(110)-oriented ordered Al0.5In0.5GeSe1.5S1.5 surface (space group Ima2) / ML-r2SCAN meta-GGA / γ_surf 0.25 J/m²
(10-10)-oriented CdZrTi2N2 surface (space group P63/mmc) / ML-r2SCAN meta-GGA / γ_surf 1.69 J/m²
(201)-oriented ThAl38V14Pt surface (space group P4/mbm) / ML-r2SCAN+rVV10 / γ_surf 1.95 J/m²
(111)-oriented Li3GaO surface (space group Pm-3m) / ML-r2SCAN meta-GGA / γ_surf 0.71 J/m²
(100)-oriented TaWNi surface (space group P4/mbm) / ML-r2SCAN meta-GGA / γ_surf 3.15 J/m²
(211)-oriented Rh5Ir3 surface (space group Fm-3m) / ML-r2SCAN meta-GGA / γ_surf 2.77 J/m²
La6Pb3O2 (space group I4/mmm), (001) surface / ML-r2SCAN meta-GGA / γ_surf 0.48 J/m²
(0001)-oriented Al2CS surface (space group P-3m1) / ML-r2SCAN+rVV10 / γ_surf 0.14 J/m²